Formula, Functional, Remark, Density [g cm⁻³]
amorphous As₁₉Te₂₇S₅₄ (at.%), ML-r2SCAN+rVV10, a learned potential made the glass, 3.79